formula, symmetry, functional, remark, maximum zone-center phonon frequency (no LO-TO splitting) [1/cm]
monoclinic BaF2O5SeTc, "P2_1/c, #14", ML-DFT-r2SCAN, without LO-TO splitting, 903